ML estimates for materials that may not exist (not calculations).

With ML-r2SCAN+rVV10, we obtain for Ni(001) on a scheelite-type PbWO4(101) substrate (remark: this method failed a lab check) an ideal work of separation (W_sep) of 0.99 J/m2.